At the ML-r2SCAN+rVV10 level, amorphous Sb43As23Se31Sn3 (remark: a learned potential made the glass) shows a formation energy E_f of -0.03 eV/atom.

At the ML-r2SCAN+rVV10 level, melt-quenched amorphous La0.62Na0.2B0.18O1.3 (remark: a learned potential made the glass) shows a formation energy E_f of -3.30 eV/atom.

At the ML-r2SCAN+rVV10 level, melt-quenched amorphous Sn0.76Zn0.12Ga0.12O1.82 (remark: a learned potential made the glass) shows a formation energy E_f of -1.75 eV/atom.

According to ML-r2SCAN+rVV10, melt-quenched amorphous Zr0.49Ti0.45La0.06O1.97 (remark: a learned potential made the glass) has a formation energy E_f of -3.53 eV/atom.

At the ML-r2SCAN+rVV10 level, melt-quenched amorphous silicon-carbon-hydrogen (9 at.% Si, 51 at.% C and 40 at.% H, 2.378 g/cm3) (remark: a learned potential made the glass) shows a formation energy E_f of 0.24 eV/atom.

According to ML-r2SCAN+rVV10, melt-quenched amorphous Na0.63Nb0.19Bi0.18O1.06 (remark: a learned potential made the glass) has a formation energy E_f of -2.09 eV/atom.

At the ML-r2SCAN+rVV10 level, amorphous Hf58Al42 oxide (remark: a learned potential made the glass) shows a formation energy E_f of -3.54 eV/atom.

At the ML-r2SCAN+rVV10 level, melt-quenched amorphous Ga0.47La0.45Nb0.08O1.58 (remark: a learned potential made the glass) shows a formation energy E_f of -2.93 eV/atom.

According to ML-r2SCAN+rVV10, melt-quenched amorphous Si0.48Sb0.24Se0.04S0.24 (remark: a learned potential made the glass) has a formation energy E_f of -0.08 eV/atom.

According to ML-r2SCAN, amorphous Co63Zr19Fe14B4 (remark: a learned potential made the glass) has a formation energy E_f of -0.04 eV/atom.

At the ML-r2SCAN+rVV10 level, amorphous In44S25Te31 (remark: a learned potential made the glass) shows a formation energy E_f of -0.42 eV/atom.

At the ML-r2SCAN+rVV10 level, amorphous Ge37Sc30Se33 (remark: a learned potential made the glass) shows a formation energy E_f of -0.84 eV/atom.